Estimated by a model fitted to DFT

surrogate r2SCAN predicts that In migration by the vacancy mechanism in CoSi2 in Fm-3m (fluorite-type, on Si's site, paired with a vacancy of Si) has an energy barrier for diffusion (excluding formation) of 2.25 eV. ML-r2SCAN predicts that Fe_Zr–V_Zr pair [0] in ZrO2 (monoclinic) has a hopping barrier for long-range diffusion of 2.87 eV. estimated r2SCAN predicts that Re migration by the interstitial mechanism in Al2O3 in C2/m (θ-phase, charge 0) has a migration barrier of 0.51 eV. ML-HSE06 predicts that Zr substituting Si and migrating via a Si vacancy [0] in SiC (4H) has a migration barrier of 5.63 eV.